Approximate values: calculated results with some random noise added.

Next is Mo diffusing interstitially in garnet YAG (charge state +3, unpaired electrons: 3), where approximate HSE06 puts the migration barrier for 3D diffusion at 1.57 eV.
The approximate HSE06 functional places the (0 0 1) in-plane migration barrier for H diffusing interstitially in bulk 2H-molybdenum disulfide (charge state +1) at 0.78 eV.
For a system consisting of In migration by the vacancy mechanism in Si (Fd-3m, diamond-cubic, on Si's site, paired with a vacancy of Si, charge -1) (remark: In r2SCAN, at the lowest form, the triplet lies only +0.02 eV from the closed shell before it relaxes, and it has a path only in the smaller cell), the approximate HSE06 migration barrier for 3D diffusion is about 2.28 eV.
At the approximate r²SCAN level, the migration barrier for 3D diffusion for P diffusing interstitially in corundum alumina (charge state +5) (remark: r2SCAN's barrier changed by +0.91 eV from the smaller supercell to the larger, so it may not be converged in the cell's size) is about 3.85 eV.
Approximate r²SCAN (0 0 1) in-plane migration barrier for Au migration by the interstitial mechanism in La2O3 (P-3m1, hexagonal, charge -1) (remark: In r2SCAN a form with the displaced host atom further from the guest, or the host further rearranged, lies up to 0.2 eV below the lowest compact form): 0.80 eV.
If approximate r²SCAN is used for Pd migration by the interstitial mechanism in SiO2 (P3221, α-quartz, charge 0), the resulting migration barrier along [0 0 1] is 0.29 eV.
For O migration by the interstitial mechanism in YF3 (Pnma, orthorhombic, charge 0), the approximate HSE06 migration barrier for 3D diffusion is about 0.57 eV.
With the approximate r²SCAN functional, the migration barrier for 3D diffusion for O diffusing interstitially in hcp titanium works out to about 2.51 eV.
For diffusion of the C_O-V_O complex in bixbyite indium oxide (charge state 0) (remark: r2SCAN's barrier changed by -0.36 eV from the smaller supercell to the larger, so it may not be converged in the cell's size), we find the approximate HSE06 migration barrier at least along [1 1 1] to be about 2.38 eV.
Approximate HSE06 | Ru migration by the interstitial mechanism in SrTiO3 (I4/mcm, tetragonal, charge +1, unpaired electrons: 1) (remark: The search reached its limit of time before it had tried every likely hop, so a lower path is likelier than usual; The lowest form's or the saddle's largest moves, in the smaller cell and then in HSE06, add up to over 0.8 Å, so HSE06's value is less sure) | migration barrier for 3D diffusion | 2.04 eV
Going by approximate r²SCAN, the migration barrier along [0 0 1] for In diffusing interstitially in corundum alumina (charge state +1) should be about 1.59 eV.
For the migration barrier along [0 0 1] for S diffusing interstitially in zircon-type hafnium silicate (charge state -2) (remark: In r2SCAN a form with the displaced host atom further from the guest, or the host further rearranged, lies up to 0.7 eV below the lowest compact form), the approximate r²SCAN value is 0.08 eV.
We consider In diffusing interstitially in zircon-type ZrSiO4 (charge state +3), for which the approximate HSE06 migration barrier along [0 0 1] is about 0.4 eV.
The approximate HSE06 migration barrier for 3D diffusion for He migration by the interstitial mechanism in GaSb (F-43m, zinc-blende, charge 0) is 0.5 eV.
In the approximate r²SCAN description of Ge diffusing interstitially in β-silicon nitride (charge state 0), the migration barrier along [0 0 1] is 0.33 eV.
What does approximate r²SCAN give for the migration barrier for 3D diffusion of Ti diffusing interstitially in zinc-blende gallium antimonide (charge state +1, unpaired electrons: 3) (remark: The search reached its limit of time before it had tried every likely hop, so a lower path is likelier than usual)? about 1.33 eV.
Note on Ca diffusing interstitially in 3C-silicon carbide (charge state +2): migration barrier for 3D diffusion with approximate r²SCAN is 1.3 eV.
